Machine-learning estimates, not calculations

crystal; method; remark; work of separation [J/m²]
ferroelectric orthorhombic HfO2(100) with an orthorhombic NiSi(011) overlayer; ML-predicted r2SCAN+rVV10; this method failed a lab check: work of separation; 1.53
cubic YMg(100) with a CrB-type NiB(010) overlayer; ML-predicted r2SCAN+rVV10; -; 2.95
trigonal MgI2(0001) with an orthorhombic YGe(001) overlayer; ML-predicted r2SCAN+rVV10; this method failed a lab check: work of separation; 0.32
cubic Fe(110) with a tetragonal YSi2(103) overlayer; ML-predicted r2SCAN+rVV10; -; 3.47
cubic BaZrO3(100) with a tetragonal TiAlN2(001) [rock salt (100)] overlayer; ML-predicted r2SCAN+rVV10; this method failed a lab check: work of separation; 3.04
Si-terminated Ti3SiC2(0001)/Cu3Au(111) interface; ML-predicted r2SCAN+rVV10; this method has passed no lab check, and failed one on pairs that react; 2.96
tetragonal TiAlN2(001) [rock salt (100)] with a bcc Na(111) overlayer; ML-predicted r2SCAN+rVV10; -; 0.51
monoclinic MoO2(10-1) with a trigonal PtSe2(0001) overlayer; ML-predicted r2SCAN+rVV10; -; 0.29
palmierite-type Sr3V2O8(01-12) with a delafossite PtCoO2(0001) overlayer; ML-predicted r2SCAN+rVV10; this method failed a lab check: work of separation; 1.68
fcc Al(100) with a cubic La(111) overlayer; ML-predicted r2SCAN+rVV10; -; 2.27
R-3m Ba3V2O8(0001) on Ibam SiSe2(100); ML-predicted r2SCAN+rVV10; -; 0.18
MgTiO3(10−14)/Pd(111) interface; ML-predicted r2SCAN+rVV10; this method failed a lab check: a work of adhesion's change between two substrates; 1.16
tetragonal CdGeAs2(101) with a tetragonal Ba2PbO4(110) overlayer; ML-predicted r2SCAN+rVV10; -; 0.66
I4/m Nb4N5(001) on Fm-3m TbTe(100); ML-predicted r2SCAN+rVV10; -; 1.31
tetragonal TiAlN2(001) [rock salt (100)] with a rhombohedral Y2C(10-14) overlayer; ML-predicted r2SCAN+rVV10; -; 1.72
Pm-3m MgAg(100) on Pmn21 Cu2CdSiSe4(010); ML-predicted r2SCAN+rVV10; this method failed a lab check: work of separation; 0.86
rock-salt MgO(100) with a CsCl-type LiTl(100) overlayer; ML-predicted r2SCAN+rVV10; this method failed a lab check: work of separation; 0.62
C15 YRh2(100) with a fcc Ni(111) overlayer; ML-predicted r2SCAN+rVV10; -; 3.4
Pm-3m ScRh3(111) on R-3m As(0001); ML-predicted r2SCAN+rVV10; -; 2.47
tetragonal PdHg(110) with a cubic CoSi(110) overlayer; ML-predicted r2SCAN+rVV10; -; 2.39
trigonal CaMg2N2(10-11) with a fcc Au(110) overlayer; ML-predicted r2SCAN+rVV10; this method failed a lab check: work of separation; 1.47
cubic Fe(111) with a cubic Nb3Ge(111) overlayer; ML-predicted r2SCAN+rVV10; -; 4.98
Cu(001) on PdSi(011) (MnP structure); ML-predicted r2SCAN+rVV10; this method has passed no lab check, and failed one on pairs that react; 2.8
MAX-phase Zr2InN(0001) with a hexagonal Hf(10-11) overlayer; ML-predicted r2SCAN+rVV10; -; 3.74